Formula	Symmetry	Method	Remark	Estimated dE_g/d ln V [eV]
Mg2HgCd2Se5	I-4m2	ML-r²SCAN+rVV10	-	-2.39
La2ZnO4	Cmce	ML-r²SCAN+U	-	4.55
Ag2Al2SeS3	P32	ML-r²SCAN+rVV10	-	-3.32
CdCaO2	Pna21	ML-DFT-r2SCAN	-	-1.37
C16H12MnRu2S4	P-1	ML-r²SCAN+rVV10	-	0.37
C24H16Br2Cu2N2O2	P-1	ML-r²SCAN+rVV10	-	0.08
Sm3PO3	R-3	ML-DFT-r2SCAN	4f levels left out	-0.50
BiSe7O12	P1	ML-r²SCAN+U	-	0.64
AlNiAuS4	P4122	ML-DFT-r2SCAN	-	0.51
MgZrN2	R-3m	ML-DFT-r2SCAN	-	1.77
Bi2Mn2O7	R3m	ML-r²SCAN+U	-	-3.29
Ca10As4SO3	Cm	ML-DFT-r2SCAN	-	0.46